Estimates, from a fitted model

# ML-estimated band gap E_g [eV]; ML-estimated Debye temperature θ_D [K]
TaCrSn4Mo2O14 | 1.64 347
Ag<sub>1.2</sub>Tl<sub>0.8</sub>PdO<sub>2</sub> | 0.94 172
BaCd2N2 | 0.96 307
LiPrO2 | 4.83 411
Ag3 Se3 Y1 | 1.11 191
Sn2SeO | 0.87 215
K3 Li8 Sb5 Zn2 | 1.34 253
Zr<sub>0.81</sub>Se<sub>1.9</sub>Sn<sub>0.1</sub> | 0.93 214
Cd<sub>0.88</sub>Zn<sub>0.12</sub>Se | 1.79 190
Ca0.98Mg0.02F2 | 11.37 509
Na<sub>2</sub>Ca<sub>0.25</sub>Sr<sub>0.75</sub>V<sub>4</sub>O<sub>12</sub> | 2.88 377
Al1 Cs1 Te2 | 2.76 115
ZnSe<sub>0.1</sub>S<sub>0.9</sub> | 3.36 334
GeSbTe3 | 0.43 174
Sn<sub>0.2</sub>Te<sub>0.2</sub>Na<sub>0.8</sub>Se<sub>0.8</sub> | 1.74 179
Na<sub>0.2</sub>Tl<sub>1.8</sub>GeTe<sub>3</sub> | 0.59 118